Approximate values: calculated results with some random noise added.

The binding energy Eb (Si_B⁰ + V_N⁰ -> (Si_B–V_N)⁰, positive = bound) obtained with approximate PBE0 for the Si–vacancy complex (SiB–VN) in h-boron nitride (remark: Si_B–v_N(0) has rearranged away from the named sites) is about 4.29 eV.
Entry for the H–O complex (H_i–O_i) in ferroelectric orthorhombic hafnium oxide: approximate DFT-HSE06 binding energy Eb (H_i⁺ + O_i⁺ -> (H_i–O_i)²⁺, positive = bound) = about -0.02 eV.
Checked the approximate DFT-r2SCAN binding energy Eb (Cl_O⁺ + Y_Zr⁻ -> (Cl_O–Y_Zr)⁰, positive = bound) for Cl on O's site next to Y on Zr's site in monoclinic ZrO2 (P21/c) and got about 0.8 eV.
This section concerns the La–W complex (LaHf–WHf) in ordered Hf0.5Zr0.5O2 (Pc, alloy with ordered site occupancy) (remark: the host may rearrange around La_Hf(+2)), whose binding energy Eb (Fermi level at the host's own trapped hole's level, positive = bound) in approximate DFT-HSE06 is about -0.14 eV.
Evaluating the binding energy Eb (Sn_Hf⁰ + O_i⁺ -> (Sn_Hf–O_i)⁺, positive = bound) for the Sn–O complex (Sn_Hf–O_i) in monoclinic hafnium oxide with approximate DFT-r2SCAN gives about 0.09 eV.
For the C–Ge complex (CO–GeAl) in alpha-alumina (R-3c), approximate DFT-HSE06 gives the binding energy Eb (C_O⁻ + Ge_Al⁺ -> (C_O–Ge_Al)⁰, positive = bound) as about 2.53 eV.
We report the approximate DFT-r2SCAN binding energy Eb (P_Se⁻ + V_W²⁻ -> (P_Se–V_W)³⁻, positive = bound) for the P–vacancy complex (PSe–VW) in 2H-tungsten diselenide (remark: P_Se–v_W(-3) may not be converged; P_Se–v_W can rearrange into a lower defect) as -0.60 eV.
Within approximate PBE0, the binding energy Eb (N_O⁻ + H_i⁺ -> (N_O–H_i)⁰, positive = bound) for the N–H complex (N_O–H_i) in A-type lanthanum oxide comes to 1.7 eV.
The binding energy Eb (Be_Si⁻ + Mg_Si⁰ -> (Be_Si–Mg_Si)⁻, positive = bound) obtained with approximate DFT-HSE06 for the Be–Mg complex (BeSi–MgSi) in 4H-silicon carbide is about 0.75 eV.
In the approximate PBE0 description of the vacancy–H complex (V_N–H_i) in cubic boron nitride (remark: v_N–H_i can rearrange into a lower defect; v_N can rearrange into a lower defect), the binding energy Eb (V_N⁺ + H_i⁻ -> (V_N–H_i)⁰, positive = bound) is 4.5 eV.
As for the Ge–Mg complex (GeSi–MgSi) in beta-silicon nitride (remark: Ge_Si–Mg_Si(-2) is lower with its parts further apart), the binding energy Eb (Ge_Si⁰ + Mg_Si²⁻ -> (Ge_Si–Mg_Si)²⁻, positive = bound) with approximate PBE0 comes out at about -0.2 eV.
Based on approximate DFT-HSE06, the binding energy Eb (V_Te⁰ + V_Zn²⁻ -> (V_Te–V_Zn)²⁻, positive = bound) for a tellurium–zinc divacancy (VTe–VZn) in zinc telluride (F-43m) (remark: v_Te can rearrange into a lower defect) is estimated at about 0.39 eV.
Approximate DFT-r2SCAN binding energy Eb (Be_C²⁻ + Sn_C⁰ -> (Be_C–Sn_C)²⁻, positive = bound) for the Be–Sn complex (BeC–SnC) in diamond (carbon): about -1.47 eV.
The approximate DFT-r2SCAN result for the binding energy Eb (N_O²⁺ + Ti_In⁺ -> (N_O–Ti_In)³⁺, positive = bound) of N on O's site next to Ti on In's site in bixbyite In2O3 (Ia-3) is about -0.23 eV.
Modelling the N–Zr complex (NO–ZrAl) in α-alumina (remark: N_O–Zr_Al(+4) may not be converged; the host may rearrange around N_O–Zr_Al(+4)) with approximate DFT-HSE06, one finds that the binding energy Eb (N_O³⁺ + Zr_Al⁺ -> (N_O–Zr_Al)⁴⁺, positive = bound) is 0.0 eV.
The approximate DFT-HSE06 data give the binding energy Eb (n-type limit, EF = Ec, positive = bound) for the Ge–H complex (Ge_La–H_i) in hexagonal lanthanum oxide (P-3m1) (remark: some electrons of Ge_La–H_i(-3) may be the host's own; the host may rearrange around Ge_La–H_i(-3)) as -1.60 eV.
Note on the Cd–Mn complex (CdGa–MnGa) in wurtzite gallium nitride (P6_3mc): binding energy Eb (Cd_Ga⁻ + Mn_Ga⁰ -> (Cd_Ga–Mn_Ga)⁻, positive = bound) with approximate DFT-HSE06 is about 0.39 eV.
The approximate DFT-HSE06 number for the binding energy Eb (n-type limit, EF = Ec, positive = bound) of the Hf–Si complex (HfGe–SiGe) in alpha-quartz germanium dioxide (P3_121) is about -0.01 eV.
